Estimated by a model fitted to DFT

At the ML-estimated r²SCAN+rVV10 level, Tc (0001) (P63/mmc) grown on BaMoO4 (001) (I41/a) (remark: this method failed a lab check: work of separation) shows an ideal work of separation (W_sep) of 1.17 J/m^2.
At the ML-estimated r²SCAN+rVV10 level, YZn (100) (Pm-3m) grown on CuAl2 (211) (I4/mcm) shows an ideal work of separation (W_sep) of 2.83 J/m^2.
At the ML-estimated r²SCAN+rVV10 level, a Pt (111) coating on TiSi2 (111) (C49 structure) (remark: this method has passed no lab check, and failed one on pairs that react) shows a separation work of 4.24 J/m^2.
At the ML-estimated r²SCAN+rVV10 level, Fm-3m Co2MnGe(110) on I4/mmm Ba2SnO4(001) (remark: this method failed a lab check: work of separation) shows an ideal work of separation (W_sep) of 1.09 J/m^2.
According to ML-estimated r²SCAN+rVV10, SnO2 (101) (P42/mnm) grown on HfS3 (001) (P21/m) has an ideal work of separation (W_sep) of 0.3 J/m^2.
At the ML-estimated r²SCAN+rVV10 level, Tl (10-10) (P63/mmc) grown on NiB (010) (Cmcm) shows an ideal work of separation (W_sep) of 1.64 J/m^2.
At the ML-estimated r²SCAN+rVV10 level, P-3m1 SrMg2Bi2(0001) on Immm RbO(013) shows an ideal work of separation (W_sep) of 0.49 J/m^2.
At the ML-estimated r²SCAN+rVV10 level, NiSi2 (110) (Fm-3m) grown on Cu3TaSe4 (110) (P-43m) (remark: this method failed a lab check: work of separation) shows an ideal work of separation (W_sep) of 1 J/m^2.
At the ML-estimated r²SCAN+rVV10 level, Rb2O (111) (Fm-3m) grown on CaCd2Sb2 (01-11) (P-3m1) shows an ideal work of separation (W_sep) of 0.32 J/m^2.
At the ML-estimated r²SCAN+rVV10 level, LaMg2 (111) (Fd-3m) grown on CaSnO3 (01-12) (R-3) (remark: this method failed a lab check: work of separation) shows an ideal work of separation (W_sep) of 2.51 J/m^2.
According to ML-estimated r²SCAN+rVV10, ZnGa2S4 (100) (I-4) grown on PtF4 (110) (Fdd2) has an ideal work of separation (W_sep) of 0.84 J/m^2.
According to ML-estimated r²SCAN+rVV10, Pm-3m TmIn3(100) on P63/mmc WS2(0001) (remark: this method failed a lab check: work of separation) has an ideal work of separation (W_sep) of 0.84 J/m^2.
At the ML-estimated r²SCAN+rVV10 level, a Hf (0001) coating on PtSi (111) (MnP type) (remark: this method has passed no lab check, and failed one on pairs that react) shows a separation work of 4.09 J/m^2.
At the ML-estimated r²SCAN+rVV10 level, Co2AlSi2 (01-11) (P-3m1) grown on SrTl (110) (Pm-3m) shows an ideal work of separation (W_sep) of 1.88 J/m^2.
At the ML-estimated r²SCAN+rVV10 level, Zr2Si (101) (I4/mcm) grown on VIr3 (100) (Pm-3m) shows an ideal work of separation (W_sep) of 4.99 J/m^2.
At the ML-estimated r²SCAN+rVV10 level, CsH (100) (Fm-3m) grown on CsHgF3 (100) (Pm-3m) shows an ideal work of separation (W_sep) of 1.95 J/m^2.
At the ML-estimated r²SCAN+rVV10 level, LiPd (10-10) (P-6m2) grown on Ti (0001) (P63/mmc) shows an ideal work of separation (W_sep) of 4.2 J/m^2.
According to ML-estimated r²SCAN+rVV10, HoHg (110) (Pm-3m) grown on ScAlN2 (100) (Pmc21) [wurtzite (11-20)] (remark: this method failed a lab check: work of separation) has an ideal work of separation (W_sep) of 1.94 J/m^2.
According to ML-estimated r²SCAN+rVV10, P63/mmc PtSn(10-11) on Im-3m Na(100) has an ideal work of separation (W_sep) of 1.79 J/m^2.
According to ML-estimated r²SCAN+rVV10, Ta2N (10-10) (P-31m) grown on Ba2ZnBi2 (010) (Ibam) (remark: this method failed a lab check: work of separation) has an ideal work of separation (W_sep) of 1.82 J/m^2.
According to ML-estimated r²SCAN+rVV10, Pm-3m KHgF3(100) on Fm-3m GeTe(100) has an ideal work of separation (W_sep) of 1.55 J/m^2.
According to ML-estimated r²SCAN+rVV10, a Zn (0001) coating on Ti2N (111) (anti-rutile type) (remark: this method has passed no lab check, and failed one on pairs that react) has a separation work of 2.02 J/m^2.
At the ML-estimated r²SCAN+rVV10 level, Fm-3m Ac(100) on P21/m Ir4Si5(001) shows an ideal work of separation (W_sep) of 2.63 J/m^2.
According to ML-estimated r²SCAN+rVV10, NbIr3 (100) (Pm-3m) grown on V2AlC (0001) (P63/mmc) has an ideal work of separation (W_sep) of 6.22 J/m^2.